{"compound": "amorphous As24Sb26Si15Ge35", "method": "ML-r2SCAN+rVV10", "remark": "a learned potential made the glass", "formation energy per atom [eV atom⁻¹]": 0.12}
{"compound": "amorphous B42N30Si22Ti6 (2.467 g/cm3)", "method": "ML-r2SCAN+rVV10", "remark": "a learned potential made the glass", "formation energy per atom [eV atom⁻¹]": -0.50}
{"compound": "amorphous Mo33Al29Y17Ti21", "method": "ML-r2SCAN meta-GGA", "remark": "a learned potential made the glass", "formation energy per atom [eV atom⁻¹]": -0.03}
{"compound": "amorphous 81SiO2–19Ta2O5 (mol%)", "method": "ML-r2SCAN+rVV10", "remark": "a learned potential made the glass", "formation energy per atom [eV atom⁻¹]": -2.97}
{"compound": "amorphous 66B2O3–22.6P2O5–11.3SrO (mol%)", "method": "ML-r2SCAN+rVV10", "remark": "a learned potential made the glass", "formation energy per atom [eV atom⁻¹]": -2.51}
{"compound": "amorphous 43.1Ga2O3–29.3In2O3–27.6ZnO (mol%)", "method": "ML-r2SCAN+rVV10", "remark": "a learned potential made the glass", "formation energy per atom [eV atom⁻¹]": -1.86}
{"compound": "amorphous N84B12H4 (3.063 g/cm3)", "method": "ML-r2SCAN+rVV10", "remark": "a learned potential made the glass", "formation energy per atom [eV atom⁻¹]": 0.14}
{"compound": "amorphous Fe77Si6P10Mo7", "method": "ML-r2SCAN meta-GGA", "remark": "a learned potential made the glass", "formation energy per atom [eV atom⁻¹]": -0.01}
{"compound": "amorphous 41.8Ta2O5–46.8HfO2–11.3SiO2 (mol%)", "method": "ML-r2SCAN+rVV10", "remark": "a learned potential made the glass", "formation energy per atom [eV atom⁻¹]": -3.22}
{"compound": "amorphous N55P45 (2.266 g/cm3)", "method": "ML-r2SCAN+rVV10", "remark": "a learned potential made the glass", "formation energy per atom [eV atom⁻¹]": -0.54}
{"compound": "amorphous 74SiO2–22CaO–4MgO (mol%)", "method": "ML-r2SCAN+rVV10", "remark": "a learned potential made the glass", "formation energy per atom [eV atom⁻¹]": -3.07}
{"compound": "amorphous 71.7SnO2–19.6SiO2–8.7Y2O3 (mol%)", "method": "ML-r2SCAN+rVV10", "remark": "a learned potential made the glass", "formation energy per atom [eV atom⁻¹]": -2.25}